{"formula": "melt-quenched amorphous Se54As29Si17", "xc": "ML-r²SCAN with HSE06's shift", "remark": "a learned potential made the glass; this method failed a lab check", "predicted Tauc gap [eV]": 1.84}
{"formula": "melt-quenched amorphous Ta2O5-WO3-Bi2O3-ZrO2 (molar ratio 35.6:33.3:15.9:15.2)", "xc": "ML-r²SCAN with HSE06's shift", "remark": "a learned potential made the glass; this method failed a lab check", "predicted Tauc gap [eV]": 4.10}